Estimated by a model fitted to DFT

At the surrogate HSE06 level, Si on Ga's site next to interstitial Mn in wurtzite GaN (P63mc) shows a binding energy (positive if they attract) (Si_Ga(+1) + Mn_i(+2) → Si_Ga–Mn_i(+3)) of -0.98 eV. According to surrogate HSE06, Cl on O's site next to interstitial Zr in monoclinic ZrO2 (P21/c) (remark: shallow levels aren't counted) has a transition level above valence band (+2/+1) of 4.2 eV. At the estimated HSE06 level, the Si_O–Ag_Sc pair in cubic scandium oxide (remark: shallow levels aren't counted) shows a transition level above valence band (0/-2) of 3.76 eV. At the ML-HSE06 level, the Fe_Si–B_C pair in 4H-silicon carbide (remark: shallow levels aren't counted) shows a transition level below conduction band (0/-1) of 1.87 eV. According to surrogate HSE06, the V_O–N_O pair in polar orthorhombic hafnium oxide (Pca21) (remark: shallow levels aren't counted) has a transition level below conduction band (+1/0) of 2 eV. According to ML-HSE06, interstitial vanadium neighboring oxygen at a substitutional site in Ge (germanium) has a binding energy (positive if they attract) (Fermi level at mid-gap) of 1.88 eV. According to estimated HSE06, K on Sn's site next to Li on Sn's site in alpha-SnO (P4/nmm) has a binding energy (positive if they attract) (K_Sn(-1) + Li_Sn(-1) → K_Sn–Li_Sn(-2)) of -0.02 eV. At the ML-HSE06 level, the F_i–Cr_i pair in Si (silicon) shows a binding energy (positive if they attract) (Cr_i(+1) + F_i(+1) → Cr_i–F_i(+2)) of -0.07 eV. At the estimated HSE06 level, the C_As–Al_B pair in cubic boron arsenide (F-43m) shows a binding energy (positive if they attract) (between neutral defects) of 0.59 eV. According to ML-HSE06, the N_O–Cl_O pair in zircon (ZrSiO4) (remark: shallow levels aren't counted) has a transition level above valence band (+5/+3) of 0.72 eV. At the ML-HSE06 level, the Si_O–As_Ti pair in tetragonal strontium titanate shows a binding energy (positive if they attract) (Fermi level at the host's own trapped hole's level) of 0.48 eV. At the ML-HSE06 level, the Ta_Ga–In_Ga pair in GaP (gallium phosphide) (remark: shallow levels aren't counted) shows a transition level above valence band (+1/0) of 1.29 eV. At the surrogate HSE06 level, the Sb_Ti–P_O pair in anatase titanium dioxide (remark: shallow levels aren't counted) shows a transition level above valence band (+6/0) of 2.51 eV. At the ML-predicted HSE06 level, the La_Zn–Hf_Zn pair in sphalerite (zinc sulfide) shows a binding energy (positive if they attract) (between neutral defects) of 0.27 eV. At the ML-estimated HSE06 level, the Na_i–P_O pair in monoclinic gallium oxide shows a binding energy (positive if they attract) (Fermi level at the conduction band's bottom) of 0.54 eV. At the ML-predicted HSE06 level, the C_i–Cd_Ga pair in GaAs (gallium arsenide) (remark: shallow levels aren't counted) shows a transition level below conduction band (+1/0) of 0.95 eV. At the ML-estimated HSE06 level, the V_B–La_B pair in zinc-blende boron nitride shows a binding energy (positive if they attract) (Fermi level at the valence band's top) of 3.05 eV. At the ML-predicted r2SCAN level, Pd migration by the interstitial mechanism in GeO2 (P3121) (α-quartz, charge +3) shows a migration barrier of 0.71 eV. According to surrogate HSE06, the Nb_Hf–Cl_O pair in zircon-type hafnium silicate (remark: shallow levels aren't counted) has a transition level below conduction band (+2/+1) of 4.06 eV. At the ML-estimated HSE06 level, the Ti_Al–Fe_Al pair in α-alumina (R-3c) (remark: shallow levels aren't counted) shows a transition level above valence band (-2/-3) of 7.8 eV. According to ML-estimated HSE06, the F_i–Si_In pair in InP (indium phosphide) has a binding energy (positive if they attract) (Si_In(+1) + F_i(-1) → Si_In–F_i(0)) of 0.5 eV. At the estimated HSE06 level, the N_i–Si_C pair in cubic C (carbon) (Fd-3m) shows a binding energy (positive if they attract) (Fermi level at mid-gap) of 0.29 eV. According to surrogate HSE06, the F_Si–Al_Ge pair in zinc-blende SiGe (ordered alloy phase) (remark: shallow levels aren't counted) has a transition level above valence band (+1/0) of 0.44 eV. According to ML-predicted r2SCAN, vacancy-assisted diffusion of substitutional selenium on ruthenium sites in Ru (ruthenium) has a migration barrier of 2.08 eV.